Surrogate-model predictions

Crystal & Space group & System & Functional & Result \\
\hline
β-Ga2O3 & C2/m & complex of an Ag_Ga substitution and zinc on the gallium site & surrogate HSE06 & binding energy of the pair in charge state +2 0.16 eV \\
wurtzite AlN & - & Se_N substitutional defect paired with the Se-on-N substitution at nearest-neighbour distance & surrogate HSE06 & equilibrium binding energy at mid-gap -0.45 eV \\
monoclinic HfO2 & - & Sn on Hf's site next to interstitial H & ML-HSE06 & binding energy of the +1 complex 0.1 eV \\
α-quartz SiO2 & - & As replacing a Si atom next to a K interstitial & ML-predicted HSE06 & binding energy at E_F = mid-gap 0.72 eV \\
θ-Al2O3 & C2/m & nearest-neighbour configuration of Te on the O sublattice and Te occupying one O site & surrogate HSE06 & pair binding energy (Te_O(+1) + Te_O(+1) → Te_O–Te_O(+2)) 1.36 eV \\
4H-SiC & P63mc & Mg_Si-Cu_i complex & ML-estimated HSE06 & stabilization energy of the pair in Mg_Si(-1) + Cu_i(+1) → Mg_Si–Cu_i(0) 1.32 eV \\
cuprite Cu2O & - & Ta_Cu-Na_i pair & ML-estimated HSE06 & complex binding energy for total charge +2 -0.46 eV \\
zinc-blende InP & - & Ba_In-F_P complex & surrogate HSE06 & binding energy of the +1 complex 1.79 eV \\
GaSb-I & - & substitutional Ga on the Sb sublattice next to a N atom occupying a Sb site & ML-HSE06 & fixed-charge binding energy (q = -1) 0.17 eV \\
wurtzite GaN & - & substitutional Hf on the Ga site and K on the Ga sublattice side by side & estimated HSE06 & binding energy (positive if they attract) (Hf_Ga(+1) + K_Ga(0) → Hf_Ga–K_Ga(+1)) 0.37 eV \\
rutile SnO2 & - & As at a site normally held by Sn paired with the Mg-on-Sn substitution at nearest-neighbour distance & ML-estimated HSE06 & binding energy of the complex formed via As_Sn(+1) + Mg_Sn(+1) → As_Sn–Mg_Sn(+2) 0.33 eV \\
HfZrO4 & Pc & nearest-neighbour configuration of one La atom in place of a host Zr atom and the Li interstitial, an ordered alloy & ML-predicted HSE06 & energy gain upon La_Zr(0) + Li_i(+1) → La_Zr–Li_i(+1) 0.13 eV \\
wurtzite BeO & - & nearest-neighbour pair of an empty O lattice site and substitutional Te on the O site & ML-HSE06 & binding energy for E_F pinned at the valence band's top -1.36 eV \\
β-Si3N4 & - & Sr on Si's site next to interstitial Fe & ML-HSE06 & binding energy of the complex formed via Sr_Si(0) + Fe_i(+1) → Sr_Si–Fe_i(+1) 1.89 eV \\
zinc-blende BAs & - & Be_B-P_B pair & estimated HSE06 & defect-pair binding energy for Be_B(-1) + P_B(0) → Be_B–P_B(-1) 0.21 eV \\
wurtzite ZnO & - & single Fe interstitial immediately neighbouring B substituting for Zn & surrogate HSE06 & binding energy evaluated at the conduction band's bottom 0.62 eV \\
silicon & - & Bi_Si substitution next to interstitial Li & ML-HSE06 & neutral binding energy 0.18 eV \\
cubic diamond (C) & - & complex of P in place of one C atom and a N atom at an interstitial site & ML-HSE06 & binding energy (attraction positive) for P_C(+1) + N_i(0) → P_C–N_i(+1) 0.04 eV \\
zinc-blende SiGe & F-43m & Ba_Si substitutional defect as a nearest neighbour of Ba on the Si sublattice, an ordered alloy & ML-estimated HSE06 & pair binding energy at total charge -2 0.41 eV \\
rock-salt MgO & - & single Be atom replacing Mg with an interstitial N atom as its nearest neighbour & surrogate HSE06 & pair binding energy (Be_Mg(0) + N_i(0) → Be_Mg–N_i(0)) 1.08 eV \\
2H-MoS2 & P63/mmc & Be on Mo's site next to C on S's site & estimated HSE06 & binding energy (positive if they attract) (between neutral defects) 1.4 eV \\
zircon-type HfSiO4 & - & V_Hf defect directly beside a single Mn atom replacing Si & ML-estimated HSE06 & stabilization energy of the pair in Mn_Si(+1) + v_Hf(-2) → Mn_Si–v_Hf(-1) 2.39 eV \\
bulk hexagonal BN & - & Si occupying one B site immediately neighbouring In occupying one B site & ML-predicted HSE06 & binding energy in the neutral charge state 0.49 eV \\
zinc-blende ZnSe & - & Si on Se's site next to interstitial K & ML-predicted HSE06 & binding energy (positive if they attract) (between neutral defects) 2.03 eV \\